Estimated by a model fitted to DFT

tetragonal Nb₃Si₂(110)/tetragonal AlInP₂(100) [zincblende (110)] | estimated r2SCAN+rVV10 (remark: this method failed a lab check: work of separation) | W_sep 2.74 J m-2
orthorhombic Cu₃Ge(100)/hexagonal Be(101̄0) | estimated r2SCAN+rVV10 | W_sep 2.86 J m-2
β-Mo₂N(100)/tetragonal ThOTe(001) | estimated r2SCAN+rVV10 (remark: this method failed a lab check: work of separation) | W_sep 1 J m-2
fcc Au(111)/loellingite FeAs₂(001) | estimated r2SCAN+rVV10 (remark: this method failed a lab check: work of separation) | W_sep 2.09 J m-2
tetragonal CoPt(101)/monoclinic La₂Si₂O₇(011) | estimated r2SCAN+rVV10 (remark: this method failed a lab check: work of separation) | W_sep 0.69 J m-2
cubic Laves phase PrPt₂(100)/orthorhombic Bi₂TeO₆(010) | estimated r2SCAN+rVV10 (remark: this method failed a lab check: work of separation) | W_sep 3.01 J m-2
hexagonal WC(101̄0)/orthorhombic LaYO₃(100) | estimated r2SCAN+rVV10 (remark: this method failed a lab check: work of separation) | W_sep 1.71 J m-2
WC-type MoP(101̄0)/cubic HfPdSn(100) | estimated r2SCAN+rVV10 (remark: this method failed a lab check: work of separation) | W_sep 2.52 J m-2
orthorhombic CoGe₂(111)/tetragonal W₂B(211) | estimated r2SCAN+rVV10 | W_sep 3.52 J m-2
rutile IrO₂(110)/monoclinic Sc₂Si₂O₇(010) | estimated r2SCAN+rVV10 (remark: this method failed a lab check: work of separation) | W_sep 1.11 J m-2
cubic Cs₂TeBr₆(100)/orthorhombic PdS₂(001) | estimated r2SCAN+rVV10 | W_sep 0.19 J m-2
TiSi₂(021) (Cmcm)/rhombohedral GeTe(112̄0) | estimated r2SCAN+rVV10 (remark: this method failed a lab check: work of separation) | W_sep 1.01 J m-2
cubic SrPd₂(110)/monoclinic Ga₄GeO₈(201̄) | estimated r2SCAN+rVV10 (remark: this method failed a lab check: work of separation) | W_sep 1.44 J m-2
orthorhombic CoGe₂(110)/cubic CuI(110) | estimated r2SCAN+rVV10 (remark: this method failed a lab check: work of separation) | W_sep 1.2 J m-2
Pm-3m Fe4N(111) on F-43m CdTe(100) | estimated r2SCAN+rVV10 (remark: this method failed a lab check: work of separation) | W_sep 1.76 J m-2
hexagonal Pd₂Si(0001)/hexagonal WN(0001) | estimated r2SCAN+rVV10 | W_sep 4.25 J m-2
Sr(111)/PdSi(011) (MnP structure) | estimated r2SCAN+rVV10 (remark: this method has passed no lab check, and failed one on pairs that react) | W_sep 2.32 J m-2
orthorhombic RuP₂(010)/orthorhombic CaSO₄(001) | estimated r2SCAN+rVV10 | W_sep 0.26 J m-2
cubic LuPd(110)/hexagonal YCu₅(101̄0) | estimated r2SCAN+rVV10 | W_sep 2.88 J m-2
Re(0001) on LaAlO3(10−10) (rhombohedral perovskite structure) | estimated r2SCAN+rVV10 (remark: this method failed a lab check: a work of adhesion's change between two substrates) | W_sep 1.2 J m-2
cubic ScB₁₂(100)/cementite-type Cr₃C(011) | estimated r2SCAN+rVV10 | W_sep 5.3 J m-2
hexagonal WN(0001)/palmierite-type Ba₃V₂O₈(0001) | estimated r2SCAN+rVV10 (remark: this method failed a lab check: work of separation) | W_sep 0.79 J m-2
P63/mcm Zr5Si3(0001) on Cmcm AgCuS(001) | estimated r2SCAN+rVV10 (remark: this method failed a lab check: work of separation) | W_sep 3.33 J m-2
rhombohedral KLaO₂(101̄4)/cubic HfO₂(110) | estimated r2SCAN+rVV10 | W_sep 1.74 J m-2